| Formula | Symmetry | Functional | Result |
|---|---|---|---|
| CsSmMnS3 | Cmcm, #63 | ML-hybrid DFT (HSE06) | high-frequency dielectric constant 4.46 |
| Rb2ZrF6 | P-3m1 | ML-hybrid DFT (HSE06) | high-frequency dielectric constant 2.11 |
| Sr14Cd4N6O9 | P21/c, #14 | ML-hybrid DFT (HSE06) | high-frequency dielectric constant 4.59 |
| CaTaO4 | P-1, #2 | ML-DFT (r2SCAN) | high-frequency dielectric constant 3.72 |
| CsRb3Tl2Cd4F14 | P1, #1 | ML-hybrid DFT (HSE06) | high-frequency dielectric constant 2.56 |
| InGaGeO5 | P21/c, #14 | ML-DFT (r2SCAN) | optical dielectric constant calculated with r2SCAN 3.58 |
| SI2O6 | C2/c, #15 | ML-hybrid DFT (HSE06) | high-frequency dielectric constant 4.43 |
| Rb9Eu3Al4B2O18 | Cm, #8 | ML-hybrid DFT (HSE06) | high-frequency dielectric constant 2.82 |